Task: estimate the ML-DFT-r2SCAN result for Hf5AgSn3 (P63/mcm).
Answer: resistivity times mean free path along worst axis 34 ×10⁻¹⁶ Ω m²

Task: estimate the ML-DFT-r2SCAN result for Nb3Al14Pd7Ru4 (Cmcm).
Answer: resistivity times mean free path along worst axis 50 ×10⁻¹⁶ Ω m²

Task: estimate the ML-DFT-r2SCAN result for BaGa2SbP (I4/mmm).
Answer: resistivity times mean free path along worst axis 146 ×10⁻¹⁶ Ω m²

Task: estimate the ML-DFT-r2SCAN result for ZrZnPd2 (Imma).
Answer: resistivity times mean free path along worst axis 20 ×10⁻¹⁶ Ω m²

Task: estimate the ML-DFT-r2SCAN result for LaAu2Ca4 (Pnma).
Answer: resistivity times mean free path along worst axis 43 ×10⁻¹⁶ Ω m²

Task: estimate the ML-DFT-r2SCAN result for SrPa3Zn2In3Pt (P2_1/c).
Answer: resistivity times mean free path along worst axis 63 ×10⁻¹⁶ Ω m²

Q: What does ML-DFT-r2SCAN give for FeNiPd2Pt2 (Pmc2_1)?
A: The resistivity times mean free path along worst axis is 16 ×10⁻¹⁶ Ω m².

Task: estimate the ML-DFT-r2SCAN result for WRuRhIr (Pmmm).
Answer: resistivity times mean free path along worst axis 12 ×10⁻¹⁶ Ω m²

Q: What does ML-DFT-r2SCAN give for TaAuZn4 (P-6m2)?
A: The resistivity times mean free path along worst axis is 19 ×10⁻¹⁶ Ω m².

Task: estimate the ML-DFT-r2SCAN result for Hf6Ga2C (P4/mmm).
Answer: resistivity times mean free path along worst axis 20 ×10⁻¹⁶ Ω m²

Task: estimate the ML-DFT-r2SCAN result for SrAg4V (Cmmm).
Answer: resistivity times mean free path along worst axis 37 ×10⁻¹⁶ Ω m²

Task: estimate the ML-DFT-r2SCAN result for BaPt4GaAl2 (R-3m).
Answer: resistivity times mean free path along worst axis 53 ×10⁻¹⁶ Ω m²